Estimated by a model fitted to DFT

With estimated DFT-HSE06, we obtain for the La–Fe complex (La_Hf–Fe_i) in monoclinic hafnium oxide (remark: shallow levels aren't counted) an acceptor ionization energy (0/-1) of 3.86 eV.